| Compound | Space group | Theory | Modulus of rigidity (G) [GPa] |
|---|---|---|---|
| Mn2AlCuTe6Pd | C2/m | ML-r2SCAN | 15 |